These calculated values have been blurred a little, so none is exact

Q: What does approximate HSE06 give for a Zr_Hf substitution next to a hafnium vacancy in monoclinic HfO2 [P21/c] (remark: the host may rearrange around Zr_Hf–v_Hf(0); the host may rearrange around v_Hf(0))?
A: The complex binding energy, Zr_Hf(0) + v_Hf(0) → Zr_Hf–v_Hf(0) is -0.05 eV.

Q: What does approximate HSE06 give for Sc occupying one Al site in the first coordination shell of a vacancy on the Al sublattice in wurtzite AlN [P63mc] (remark: Sc_Al–v_Al can rearrange into a lower defect)?
A: The transition level above valence band (+1/0) is 0.74 eV.

Q: What does approximate HSE06 hybrid DFT give for a complex of a vanadium atom occupying a silicon lattice site and a boron atom occupying a silicon lattice site in 4H-silicon carbide?
A: The binding energy for B_Si⁻ + vanadium_Si⁺ -> (B_Si-vanadium_Si)⁰ (energy released on pairing) is 0.7 eV.

Q: What does approximate HSE06 give for a complex of substitutional carbon on the aluminum sublattice and carbon in place of one aluminum atom in alpha-Al2O3?
A: The binding energy (Fermi level at the valence band's top) is 0.01 eV.